ML estimates (not first-principles results).

amorphous Si85Mg15 oxynitride with 9% N; ML-HSE06 (remark: a learned potential made the glass); predicted Eg including tail states 5.03 eV